Surrogate-model predictions

anatase TiO2, W interstitial migration, +2 charge state | estimated DFT-r2SCAN | migration barrier: 1.74 eV
α-CaF2, (Re_Ca–Li_i) defect complex | ML-DFT-HSE06 (remark: shallow levels aren't counted) | (0/-) acceptor level above the valence band: 8.19 eV
ZrHfO4 (Pc), (In_Zr–Zn_Hf) defect complex, ordered alloy phase | estimated DFT-HSE06 (remark: shallow levels aren't counted) | (0/-) acceptor level above the valence band: 0.95 eV
monoclinic HfO2 (P2_1/c), (Be_Hf–Nb_Hf) defect complex | ML-predicted DFT-HSE06 | pair binding energy for Be_Hf[2-] + Nb_Hf[0] -> (Be_Hf-Nb_Hf)[2-] (positive means attraction): 0.22 eV
CuAu-I ordered GaInAs2 (P-4m2), (Y_Ga–Fe_i) defect complex, ordered alloy phase | ML-predicted DFT-HSE06 (remark: shallow levels aren't counted) | (+/0) donor level below the conduction band: 0.06 eV
wurtzite GaN (P6_3mc), (Si_Ga–Zr_Ga) defect complex | estimated DFT-HSE06 | pair binding energy for Si_Ga[+] + Zr_Ga[+] -> (Si_Ga-Zr_Ga)[2+] (positive means attraction): -0.38 eV
rutile GeO2, (V_O–Ni_i) defect complex | ML-estimated DFT-HSE06 | pair binding energy for V_O[2+] + Ni_i[2+] -> (V_O-Ni_i)[4+] (positive means attraction): -1.24 eV
hcp Co, vacancy-mediated B diffusion on the Co sublattice | ML-estimated DFT-r2SCAN | migration barrier: 0.72 eV